Estimated by a model fitted to DFT

Task: estimate the ML-HSE06 result for W_int(+6) in YF3 (orthorhombic).
Answer: long-range migration barrier 2.63 eV

Q: What does ML-HSE06 give for bromine in place of one oxygen atom next to lithium at an aluminum site in α-Al2O3 (R-3c)?
A: The binding energy of the +1 complex is 2.16 eV.

Task: estimate the estimated HSE06 result for Ta at a site normally held by Hf and one W atom in place of a host Si atom side by side in HfSiO4 (I41/amd) (remark: shallow levels aren't counted).
Answer: location of ε(-1/-2) above the valence band edge 6.17 eV

Task: estimate the ML-estimated r2SCAN result for Fe substituting Hf and migrating via a Hf vacancy in the -5 charge state in HfO2 (monoclinic).
Answer: long-range migration barrier 2.45 eV

Q: What does ML-predicted HSE06 give for the first-neighbour pair formed by a single Si interstitial and a vacancy left by a missing C atom in 4H-SiC (remark: shallow levels aren't counted)?
A: The 0/-1 level relative to the VBM is 2.92 eV.

Task: estimate the ML-predicted r2SCAN result for Be_Zn bound to a nearest-neighbour Zn vacancy in charge state -2 in ZnSe (zinc-blende).
Answer: migration barrier 1.5 eV

Q: What does surrogate HSE06 give for a complex of interstitial carbon and an extra, interstitial oxygen atom in monoclinic ZrO2 (P21/c) (remark: shallow levels aren't counted)?
A: The transition level below conduction band (+4/+2) is 3.89 eV.

Task: estimate the estimated HSE06 result for a complex of arsenic in place of one germanium atom and a potassium atom at an interstitial site in diamond-cubic Ge (Fd-3m).
Answer: binding energy (positive if they attract) (As_Ge(+1) + K_i(+1) → As_Ge–K_i(+2)) -0.27 eV

Task: estimate the estimated HSE06 result for a single Zn atom replacing Ga as a nearest neighbour of the Cu-on-Ga substitution in β-Ga2O3.
Answer: binding energy (positive if they attract) (Cu_Ga(0) + Zn_Ga(+1) → Cu_Ga–Zn_Ga(+1)) 0.64 eV

Q: What does ML-HSE06 give for a S_O substitution beside Na on the In site in bixbyite In2O3?
A: The binding energy (positive if they attract) (Na_In(-2) + S_O(+2) → Na_In–S_O(0)) is 2.36 eV.

Task: estimate the surrogate HSE06 result for a nearest-neighbor pair of cadmium replacing a silicon atom and carbon substituting for silicon in α-quartz SiO2.
Answer: defect-pair binding energy for C_Si(0) + Cd_Si(-1) → C_Si–Cd_Si(-1) 1.24 eV

Task: estimate the surrogate HSE06 result for the first-neighbour pair formed by a single C atom replacing La and Se substituting for O in hexagonal La2O3.
Answer: binding energy of the complex formed via C_La(-4) + Se_O(0) → C_La–Se_O(-4) 1.74 eV

Task: estimate the ML-estimated HSE06 result for the Nb_Ga-V_Ga complex in wurtzite GaN (remark: shallow levels aren't counted).
Answer: location of ε(+2/+1) above the valence band edge 0.32 eV

Task: estimate the ML-predicted HSE06 result for the nearest-neighbour pair of In substituting for Ge and one H atom in an interstitial position in quartz-type GeO2.
Answer: binding energy of the neutral pair 5.21 eV

Q: What does ML-HSE06 give for P at a B site beside a B_N substitution in bulk hexagonal BN?
A: The binding energy (positive if they attract) (between neutral defects) is 4.17 eV.

Q: What does surrogate HSE06 give for substitutional B on the Hf site and P at a site normally held by O on neighbouring sites in Hf0.5Zr0.5O2 in hafnia's polar orthorhombic form, with Hf and Zr in alternate (001) planes (remark: shallow levels aren't counted)?
A: The transition level above valence band (-2/-4) is 5.58 eV.

Task: estimate the ML-estimated HSE06 result for the nearest-neighbour configuration of an extra Co atom between lattice sites and interstitial H in 2H-MoS2 (P63/mmc).
Answer: fixed-charge binding energy for Co_i(+1) + H_i(-1) → Co_i–H_i(0) 1.03 eV

Q: What does estimated HSE06 give for a Ni atom at an interstitial site beside Ca on the Be site in wurtzite BeO?
A: The binding energy for all-neutral constituents is 0.49 eV.

Q: What does surrogate HSE06 give for the Li_Ge-Ni_i complex in SiGe, ordered as zinc blende (the real alloy is random)?
A: The association energy for Li_Ge(-2) + Ni_i(0) → Li_Ge–Ni_i(-2) is 0.9 eV.

Q: What does surrogate HSE06 give for the nearest-neighbour pair of Se on the As sublattice and one Mo atom in place of a host In atom in In0.5Ga0.5As, with In and Ga in alternate (001) planes (the real alloy is mostly random) (remark: shallow levels aren't counted)?
A: The E(+2/+1) − E_VBM is 0.16 eV.

Q: What does ML-estimated HSE06 give for an extra C atom between lattice sites next to Sr substituting for Ga in zinc-blende GaAs (F-43m)?
A: The association energy for Sr_Ga(-1) + C_i(+1) → Sr_Ga–C_i(0) is 0.84 eV.

Task: estimate the estimated HSE06 result for Hf occupying one Si site and substitutional Fe on the Si site side by side in zircon (ZrSiO4) (remark: shallow levels aren't counted).
Answer: 0/-1 transition level relative to the CBM (downward) 4.7 eV

Q: What does estimated HSE06 give for the Ni_Al-N_i pair in wurtzite AlN (P63mc)?
A: The binding energy (Fermi level at mid-gap) is 0.83 eV.

Q: What does estimated r2SCAN give for Ge on interstitial sites, q = 0 in CdTe (zinc-blende)?
A: The activation energy for migration is 0.54 eV.